Properties predicted by machine learning for known or invented materials

Na₆MoN₄ in P4₂/nmc by ML-r2SCAN meta-GGA => centre of the most intense infrared absorption band 720 1/cm
Ba₃SbInO₆ in R3̄c by ML-r2SCAN meta-GGA => centre of the most intense infrared absorption band 263 1/cm
CuGaMo₂O₈ in P2/c by ML-r2SCAN meta-GGA => centre of the most intense infrared absorption band 650 1/cm
Sn₃O₇ in C2/c by ML-r2SCAN+U and HSE06 => centre of the most intense infrared absorption band 527 1/cm
CsHP₂O₇ in P1̄ by ML-r2SCAN meta-GGA => centre of the most intense infrared absorption band 2236 1/cm
LaSbO₄ (lanthanum orthoantimonate) in I4₁/amd by ML-r2SCAN meta-GGA => centre of the most intense infrared absorption band 615 1/cm
Gd₃(ErO₃)S₃ in P1̄ by ML-r2SCAN and PBEsol => centre of the most intense infrared absorption band 328 1/cm
NiPtF6 in R-3 by ML-r2SCAN+U and HSE06 => centre of the most intense infrared absorption band 580 1/cm
AgCd₂AlS₄ in I4̄2m by ML-r2SCAN+rVV10 and PBEsol+U => centre of the most intense infrared absorption band 391 1/cm
BaCoP₂O₇ in P1̄ by ML-r2SCAN+U and HSE06 => centre of the most intense infrared absorption band 1075 1/cm
YBiO3 in Cm by ML-r2SCAN and HSE06 => centre of the most intense infrared absorption band 349 1/cm
Mg₃TeS₄ in P2₁ by ML-r2SCAN+rVV10 and HSE06 => centre of the most intense infrared absorption band 313 1/cm
Zn₂V₂O₇ (zinc pyrovanadate) in C2/m by ML-PBEsol+U => centre of the most intense infrared absorption band 709 1/cm
Cs2Ag2HfTe4 in C222 by ML-r2SCAN+rVV10 and r2SCAN => centre of the most intense infrared absorption band 180 1/cm
CaAl2Te4 in I-4 by ML-r2SCAN+rVV10 and r2SCAN => centre of the most intense infrared absorption band 277 1/cm
Cs₃W₂O₆F₃ in P6₃/mmc by ML-r2SCAN meta-GGA => centre of the most intense infrared absorption band 811 1/cm
Lu2CuB4O10 in P21/c by ML-r2SCAN and HSE06 => centre of the most intense infrared absorption band 1002 1/cm
BaTa₂CoF₁₄ in P1 by ML-r2SCAN meta-GGA => centre of the most intense infrared absorption band 565 1/cm
C₂₆H₄₂Si₂ in P1̄ by ML-r2SCAN meta-GGA => centre of the most intense infrared absorption band 1583 1/cm
Ca2PbO3 in Immm by ML-PBEsol+U => centre of the most intense infrared absorption band 220 1/cm
SrCo(GeO₄)₂ in R3̄ by ML-r2SCAN+U and HSE06 => centre of the most intense infrared absorption band 695 1/cm
Zr₃O₇ in Pmmn by ML-r2SCAN+U+rVV10 and HSE06 => centre of the most intense infrared absorption band 422 1/cm
Rb2ZrSe4O13 in P21/c by ML-r2SCAN meta-GGA => centre of the most intense infrared absorption band 734 1/cm
TaO(PO4) in P4/n by ML-r2SCAN meta-GGA => centre of the most intense infrared absorption band 1026 1/cm